Formula & Functional & Remark & Result \\
\hline
amorphous (GeO$_{2}$)$_{0.561}$(MgO)$_{0.381}$(Ta$_{2}$O$_{5}$)$_{0.058}$ & ML-r2SCAN & a learned potential made the glass & estimated bandgap with tail states 3.68 eV \\
amorphous (SiO$_{2}$)$_{0.662}$(Ta$_{2}$O$_{5}$)$_{0.274}$(SrO)$_{0.064}$ & ML-HSE06 & a learned potential made the glass & estimated bandgap with tail states 5.05 eV \\
amorphous Ga$_{9}$Ge$_{33}$Te$_{35}$S$_{23}$ & ML-HSE06 & a learned potential made the glass & estimated band gap excluding tail states 1.61 eV \\
amorphous Ge$_{35}$Si$_{6}$Se$_{35}$S$_{24}$ & ML-HSE06 & a learned potential made the glass & estimated band gap excluding tail states 2.32 eV \\
amorphous (SiO$_{2}$)$_{0.89}$(SrO)$_{0.11}$ & ML-HSE06 & a learned potential made the glass & estimated bandgap with tail states 5.56 eV \\
amorphous Ga$_{11}$Si$_{29}$S$_{60}$ & ML-HSE06 & a learned potential made the glass & estimated band gap excluding tail states 3.18 eV \\
amorphous As$_{23}$Te$_{77}$ & ML-r2SCAN+D3 & a learned potential made the glass & estimated band gap excluding tail states 0.89 eV \\
amorphous Ba$_{13}$Ga$_{5}$Te$_{82}$ & ML-HSE06 & a learned potential made the glass & estimated band gap excluding tail states 1.44 eV \\
amorphous Si$_{0.88}$Y$_{0.12}$O$_{1.663}$N$_{0.185}$ & ML-HSE06 & a learned potential made the glass & estimated bandgap with tail states 5.09 eV \\
amorphous Sr44Si30Al26 oxynitride with 37% N & ML-HSE06 & a learned potential made the glass & estimated bandgap with tail states 3.40 eV \\
amorphous Si$_{0.47}$La$_{0.28}$Al$_{0.25}$O$_{1.076}$N$_{0.439}$ & ML-r2SCAN & a learned potential made the glass & estimated bandgap with tail states 3.23 eV \\
amorphous Ge21Se70Sb9 & ML-r2SCAN+D3 & a learned potential made the glass & estimated band gap excluding tail states 1.66 eV \\
amorphous (SiO$_{2}$)$_{0.726}$(La$_{2}$O$_{3}$)$_{0.166}$(Y$_{2}$O$_{3}$)$_{0.108}$ & ML-r2SCAN & a learned potential made the glass & estimated bandgap with tail states 4.59 eV \\
amorphous Si$_{0.93}$Ta$_{0.07}$O$_{1.43}$N$_{0.403}$ & ML-r2SCAN & a learned potential made the glass & estimated bandgap with tail states 2.81 eV \\
amorphous Sb$_{8}$Te$_{61}$S$_{31}$ & ML-r2SCAN+D3 & a learned potential made the glass & estimated band gap excluding tail states 0.94 eV \\
amorphous (Al$_{2}$O$_{3}$)$_{0.321}$(Sc$_{2}$O$_{3}$)$_{0.241}$(La$_{2}$O$_{3}$)$_{0.223}$(SiO$_{2}$)$_{0.214}$ & ML-r2SCAN & a learned potential made the glass & estimated bandgap with tail states 4.24 eV \\
amorphous Ta49Mg29Al22 oxide & ML-HSE06 & a learned potential made the glass & estimated bandgap with tail states 4.94 eV \\
amorphous Ge$_{0.73}$La$_{0.16}$Ti$_{0.11}$O$_{1.021}$N$_{0.599}$ & ML-r2SCAN & a learned potential made the glass & estimated bandgap with tail states 2.43 eV \\
amorphous (Y$_{2}$O$_{3}$)$_{0.496}$(SiO$_{2}$)$_{0.4}$(La$_{2}$O$_{3}$)$_{0.104}$ & ML-HSE06 & a learned potential made the glass & estimated bandgap with tail states 5.31 eV \\
amorphous Ge$_{22}$Te$_{61}$Se$_{17}$ & ML-r2SCAN+D3 & a learned potential made the glass & estimated band gap excluding tail states 1.05 eV \\
Si0.78Ti0.16Sr0.06O1.09N0.56 glass & ML-r2SCAN & a learned potential made the glass & estimated bandgap with tail states 2.05 eV \\
amorphous Sb77Al23 oxynitride with 10% N & ML-HSE06 & a learned potential made the glass & estimated bandgap with tail states 3.17 eV \\
amorphous Ti$_{0.65}$Si$_{0.35}$O$_{1.286}$N$_{0.476}$ & ML-HSE06 & a learned potential made the glass & estimated bandgap with tail states 2.95 eV \\
SiO2–MgO–La2O3 glass (75.5 mol% SiO2, 22.4 mol% MgO, 2 mol% La2O3) & ML-HSE06 & a learned potential made the glass & estimated bandgap with tail states 5.61 eV \\
amorphous As$_{31}$Te$_{56}$S$_{13}$ & ML-r2SCAN+D3 & a learned potential made the glass & estimated band gap excluding tail states 1.06 eV \\
amorphous Ge$_{51}$Sb$_{8}$S$_{41}$ & ML-HSE06 & a learned potential made the glass & estimated band gap excluding tail states 1.70 eV \\
amorphous Ge24As6S70 & ML-r2SCAN+D3 & a learned potential made the glass & estimated band gap excluding tail states 2.43 eV \\
amorphous Ge$_{12}$Si$_{20}$Sb$_{39}$Se$_{5}$S$_{24}$ & ML-HSE06 & a learned potential made the glass & estimated band gap excluding tail states 1.57 eV \\
amorphous (SiO$_{2}$)$_{0.714}$(MgO)$_{0.205}$(Al$_{2}$O$_{3}$)$_{0.081}$ & ML-HSE06 & a learned potential made the glass & estimated bandgap with tail states 5.63 eV \\
amorphous Ta62Ge38 oxide & ML-r2SCAN & a learned potential made the glass & estimated bandgap with tail states 3.79 eV \\
amorphous (Al$_{2}$O$_{3}$)$_{0.48}$(Ta$_{2}$O$_{5}$)$_{0.41}$(Sc$_{2}$O$_{3}$)$_{0.11}$ & ML-HSE06 & a learned potential made the glass & estimated bandgap with tail states 4.97 eV \\
amorphous As$_{40}$Se$_{60}$ (at.%) & ML-r2SCAN+D3 & a learned potential made the glass & estimated band gap excluding tail states 1.69 eV \\